In place of calculations or measurements, all entries below give a machine-learned model's estimate of what the named method would yield. Some random noise has been added.

Density functional theory with ML-predicted r2SCAN puts the dopant segregation energy for the Li interstitial sitting between the Pd2Ge film and the Ge(111) surface (remark: an idealized interface) at -1.4 eV.
The entry for substitutional Ga on the Ge site located at the Ge(110)/V3Pd boundary (remark: an idealized interface) records the ML-predicted r2SCAN bulk-to-interface transfer energy (dopant energy at the best interface site minus that in the semiconductor) as -1.0 eV.
In the ML-predicted r2SCAN description of one Sn atom in place of a host Si atom sitting between the PtSn4 film and the SiGe(110) surface (remark: an idealized interface), the bulk-to-interface transfer energy (dopant energy at the best interface site minus that in the semiconductor) is -0.63 eV.
With the ML-predicted r2SCAN functional, the solute segregation energy (energy with the dopant at its preferred interface site less that with it in the semiconductor) for the vanadium interstitial in the interfacial region of ZrGa (relaxed from COD 1522708)/Si(110) (remark: an idealized interface) works out to -2.33 eV.
The ML-predicted r2SCAN result for the segregation energy per dopant atom of substitutional N located at the Si(110)/WGe2 boundary (remark: an idealized interface) is -1.8 eV.
As for the PdGe/Si(001) interface with a substitutional In atom (remark: an idealized interface), the best-site segregation energy with ML-predicted r2SCAN comes out at about -1.31 eV.
The interface segregation energy obtained with ML-predicted r2SCAN for interstitial O placed at the amorphous Al2Mg2O5-on-Si(001) interface (remark: an idealized interface; a learned potential made the glass) is -1.6 eV.
The ML-predicted r2SCAN data give the minimum segregation energy (interface minus semiconductor interior, at the most favourable site) for the Ba/SiGe(110) heterointerface hosting a single C atom replacing Si (remark: an idealized interface) as -0.1 eV.
Our ML-predicted r2SCAN estimate of the segregation energy (dopant energy at the best interface site minus that inside the semiconductor) for the Nb (bcc)/Si(110) interface with an interstitial O atom (remark: an idealized interface) is -0.4 eV.
In the ML-predicted r2SCAN description of an extra C atom between lattice sites placed at the Sb (arsenic type)-on-SiGe(110) interface (remark: an idealized interface), the dopant segregation energy (best interface site relative to the semiconductor interior, negative if the interface is preferred) is -1.0 eV.
